Properties predicted by machine learning for possibly hypothetical materials

crystal	space group	functional	predicted E<sub>gap</sub> [eV]
tetragonal F<sub>7</sub>FeZr	#100	ML-r²SCAN+U	4.06